Estimated by a model fitted to DFT

zinc-blende CdTe [F-43m], first-neighbour pair formed by substitutional Si on the Cd site and the Be_Cd substitutional defect | ML-HSE06 | binding energy associated with Be_Cd(0) + Si_Cd(+2) → Be_Cd–Si_Cd(+2) 0.06 eV
ceria (CeO2) [Fm-3m], interstitial C atom in the first coordination shell of the In_Ce substitutional defect | estimated HSE06 | binding energy (positive if they attract) (Fermi level at mid-gap) 1.56 eV
orthorhombic Si2N2O, W_Si-Y_Si complex | ML-predicted HSE06 | binding energy of the pair in charge state -3 -0.82 eV
monoclinic HfO2 [P21/c], single O vacancy immediately neighbouring Cd substituting for Hf | estimated HSE06 | binding energy (positive if they attract) (Cd_Hf(0) + v_O(+2) → Cd_Hf–v_O(+2)) 1.06 eV
α-quartz GeO2 [P3121], Si on O's site next to interstitial Ni | ML-HSE06 | association energy for Si_O(-2) + Ni_i(0) → Si_O–Ni_i(-2) 1.33 eV
diamond, Cl_C substitutional defect paired with Be at an interstitial site at nearest-neighbour distance | surrogate HSE06 | binding energy (positive if they attract) (between neutral defects) 2.6 eV
α-quartz SiO2 [P3221], Se_O-Sn_Si pair | ML-predicted HSE06 | binding energy (attraction positive) for Se_O(+1) + Sn_Si(0) → Se_O–Sn_Si(+1) 0.69 eV
theta-Al2O3, Be occupying one Al site directly beside C at a site normally held by O | ML-predicted HSE06 | energy released by the reaction Be_Al(+1) + C_O(+4) → Be_Al–C_O(+5) 3.93 eV